Q: What does ML-r2SCAN+rVV10 give for a HfOF2(001) slab (space group #71) (from the bulk band edges)?
A: The ionization potential is 9.35 eV.

Task: estimate the ML-r2SCAN result for the neutral Se vacancy (V_Se) in Sn2Mg2As2Se (space group #166) (Se-rich).
Answer: E_form 3.81 eV

Task: estimate the ML-r2SCAN+U result for the neutral Co vacancy (V_Co) in CoSb2O4 (space group #46) (Co-rich).
Answer: E_form 3.07 eV

Task: estimate the ML-r2SCAN with HSE06 band edges result for a Sb-on-Se substitution (Sb_Se) in WMoSe2S2 (space group #187) (remark: further charges may be stable).
Answer: E(0/+) - E_VBM 0.01 eV